Approximate values from a learned model for possibly hypothetical materials

When BiAgSeO in R3m, #160 is calculated with ML-r2SCAN+rVV10, the electron eff. mass (ab plane) is 0.221 m₀.
When NaYSc₂Si₂O₉ in R3̄m, #166 is calculated with ML-DFT (r2SCAN), the electron eff. mass (ab plane) is 1.27 m₀.
We ran ML-DFT (r2SCAN) on BaCu₄TiO(NbO₄)₄ in P42₁2, #90 and found that its electron eff. mass (ab plane) is 4.8 m₀.
We ran ML-r2SCAN+rVV10 on Sr₉(ClO₄)₂F₁₆ in I4/mmm, #139 and found that its electron eff. mass (ab plane) is 1.64 m₀.
When CsBiMnBr₆ in P312, #149 is calculated with ML-r2SCAN+rVV10, the electron eff. mass (ab plane) is 1.05 m₀.
When Ba₂RaCu₂Au₄S₆ in P3̄m1, #164 is calculated with ML-DFT (r2SCAN), the electron eff. mass (ab plane) is 0.39 m₀.
We ran ML-r2SCAN+U on ZrWO₄ in I4₁/amd, #141 and found that its electron eff. mass (ab plane) is 1.12 m₀.
We ran ML-DFT (r2SCAN) on FrSc(MoO₄)₂ in P3̄, #147 and found that its electron eff. mass (ab plane) is 1.34 m₀.